Surrogate-model predictions

{"compound": "cubic BaF₂ (111)/cubic SnTe (100)", "method": "ML-r2SCAN+rVV10", "work of separation per unit area [J m-2]": 0.28}
{"compound": "Fm-3m Cu(100) on C2/c SnNb2O6(100)", "method": "ML-r2SCAN+rVV10", "remark": "this method failed a lab check: work of separation", "work of separation per unit area [J m-2]": 0.88}
{"compound": "monoclinic MoO₂ (100)/orthorhombic PbO (100)", "method": "ML-r2SCAN+rVV10", "remark": "this method failed a lab check: work of separation", "work of separation per unit area [J m-2]": 0.45}
{"compound": "Ti-terminated Ti₂GaC (0001) (211 MAX structure)/Pb (001) interface", "method": "ML-r2SCAN+rVV10", "remark": "this method has passed no lab check, and failed one on pairs that react", "interface separation energy [J m-2]": 2.59}